Estimates for ideal, clean interfaces

crystal  functional  remark  interfacial work of separation [J m⁻²]
P4/mbm Ta3B2(100) on P6/mmm ZrB2(10-11)  ML-predicted r2SCAN+rVV10  -  4.28
Fm-3m Ni(111) grown on Ibam Ba2ZnAs2(010)  ML-predicted r2SCAN+rVV10  this method failed a lab check: work of separation  1.42
Pbcn W2C(101) grown on Im-3m Na(110)  ML-predicted r2SCAN+rVV10  -  1.56
R-3 Mo3Te4(10-11) on R-3m B13C2(01-15)  ML-predicted r2SCAN+rVV10  -  1.3
P-6m2 ZrTe(10-10) grown on R-3m KTbS2(10-11)  ML-predicted r2SCAN+rVV10  this method failed a lab check: work of separation  0.22
Ama2 Sr2GeSe4(100) grown on P6_3mc CdSe(11-20)  ML-predicted r2SCAN+rVV10  -  0.45
P6/mmm TiB2(0001) on P63/mmc WS2(0001)  ML-predicted r2SCAN+rVV10  this method failed a lab check: work of separation  2.74
Fm-3m Co2FeAl(100) grown on I4_1md TaAs(001)  ML-predicted r2SCAN+rVV10  -  4.82
P4/mbm V3B2(201) grown on Fm-3m PbS(110)  ML-predicted r2SCAN+rVV10  this method failed a lab check: work of separation  2.47
P6_3/mmc RhTe(10-11) grown on I4/mcm Co2B(211)  ML-predicted r2SCAN+rVV10  -  3.12
P-31c Ti6O(0001) grown on P6_3/mmc VP(10-10)  ML-predicted r2SCAN+rVV10  -  4.35
Pm-3m Ti3AlC(111) grown on Fd-3m Ti2C(111)  ML-predicted r2SCAN+rVV10  -  6.05
P4_2/mnm TaO2(110) grown on P-3m1 SrZn2P2(0001)  ML-predicted r2SCAN+rVV10  this method failed a lab check: work of separation  1.05
C2/m TaTe2(20-1) grown on P-3m1 AgScSe2(10-10)  ML-predicted r2SCAN+rVV10  this method failed a lab check: work of separation  0.34
F-43m GaP(100) on I4/mmm Cs2HgO2(001)  ML-predicted r2SCAN+rVV10  -  0.38
TaN-terminated TaN(0001) (ε-TaN structure)/Pb(001) interface  ML-predicted r2SCAN+rVV10  this method has passed no lab check, and failed one on pairs that react  1.05
Cmcm YGe3(010) grown on P4/nmm BaHBr(001)  ML-predicted r2SCAN+rVV10  this method failed a lab check: work of separation  0.27
Pm-3n Cr3Si(111) grown on Fm-3m KBr(100)  ML-predicted r2SCAN+rVV10  this method failed a lab check: work of separation  0.61
P6_3/m Nb3Te4(10-10) grown on P3_221 SiO2(10-10)  ML-predicted r2SCAN+rVV10  this method failed a lab check: work of separation  1.45
P-62m TaN(10-10) on Fm-3m NaBr(100)  ML-predicted r2SCAN+rVV10  this method failed a lab check: work of separation  0.9
Fm-3m YH2(111) grown on Pm-3m LiTl(111)  ML-predicted r2SCAN+rVV10  -  1.09
Fm-3m Au(100) grown on Pm-3m LaMg(100)  ML-predicted r2SCAN+rVV10  -  3.13
P-62m Pd2Si(0001) grown on R-3 SbI3(0001)  ML-predicted r2SCAN+rVV10  this method failed a lab check: work of separation  0.72
Pm-3n Nb3Te(100) grown on P4/mmm CoPt(001)  ML-predicted r2SCAN+rVV10  -  4.27